Machine-learning estimates, not calculations

ML-HSE06 gives C on Si's site next to Sc on C's site in 3C-SiC in F-43m (remark: shallow levels aren't counted) a transition level above valence band (+1/0) of 1.15 eV.
surrogate HSE06 gives the complex formed by As at the Hf position and Ti at the Hf position (AsHf–TiHf) in monoclinic HfO2 in P21/c (remark: shallow levels aren't counted) a transition level above valence band (+2/+1) of 0.3 eV.
surrogate HSE06 gives the complex formed by Re at the Mo position and Be at an interstitial site (Re_Mo–Be_i) in 2H-MoS2 in P63/mmc a binding energy (positive if they attract) (Re_Mo(0) + Be_i(+1) → Re_Mo–Be_i(+1)) of 0.32 eV.
ML-predicted HSE06 gives the complex formed by a Sn substitutional and vanadium at an interstitial site in cubic diamond (C) (remark: shallow levels aren't counted) a transition level above valence band (+2/+1) of 1.61 eV.